## orthorhombic Nb₅B₆(010)/cubic ZnS(100)
ML-r²SCAN+rVV10 results
remark: this method failed a lab check
work of separation: 2.76 J/m²

## rhombohedral GeTe(112̄0)/trigonal La₂O₂S(0001), coincidence cell 2
ML-r²SCAN+rVV10 results
remark: this method failed a lab check
work of separation: 0.53 J/m²

## Fm-3m HfB12(100) on Fm-3m HfN(100)
ML-r²SCAN+rVV10 results
remark: this method failed a lab check
work of separation: 3.54 J/m²

## orthorhombic Ba₂ZnAs₂(010)/hexagonal CdSe(101̄0)
ML-r²SCAN+rVV10 results
remark: this method failed a lab check
work of separation: 0.74 J/m²

## trigonal BaZnO₂(101̄0)/trigonal SiO₂(101̄0)
ML-r²SCAN+rVV10 results
remark: this method failed a lab check
work of separation: 3.25 J/m²

## tetragonal NbAs(001)/cubic Mg₃NF₃(100)
ML-r²SCAN+rVV10 results
remark: this method failed a lab check
work of separation: 1.51 J/m²

## tetragonal Nb₃Si(110)/rhombohedral CdCN₂(011̄2), coincidence cell 2
ML-r²SCAN+rVV10 results
remark: this method failed a lab check
work of separation: 2.31 J/m²

## orthorhombic antiperovskite Sr₃SiO(100)/tetragonal CuAlS₂(101)
ML-r²SCAN+rVV10 results
remark: this method failed a lab check
work of separation: 1.36 J/m²

## tetragonal BaMoO₄(001)/α-Pt₂Si(100)
ML-r²SCAN+rVV10 results
remark: this method failed a lab check
work of separation: 0.82 J/m²

## hexagonal AuSn(0001)/L12 NbRh₃(110)
ML-r²SCAN+rVV10 results
remark: this method failed a lab check
work of separation: 3.66 J/m²

## orthorhombic PbZrO₃(100)/cubic FeCo(110)
ML-r²SCAN+rVV10 results
remark: this method failed a lab check
work of separation: 1.31 J/m²

## α-V₂C(010)/4H SiC(0001)A
ML-r²SCAN+rVV10 results
remark: this method failed a lab check
work of separation: 5.71 J/m²

## P4/mbm V3B2(110) on P63/mmc Ru(0001)
ML-r²SCAN+rVV10 results
remark: this method failed a lab check
work of separation: 5.80 J/m²

## cubic YB₁₂(111)/cubic Rb₂Te(110)
ML-r²SCAN+rVV10 results
remark: this method failed a lab check
work of separation: 0.92 J/m²

## trigonal Ti₂O(011̄1)/orthorhombic CaTiO₃(100)
ML-r²SCAN+rVV10 results
remark: this method failed a lab check
work of separation: 1.99 J/m²

## cubic ErSb(100)/InSe(0001) [P6̄m2]
ML-r²SCAN+rVV10 results
remark: this method failed a lab check
work of separation: 0.33 J/m²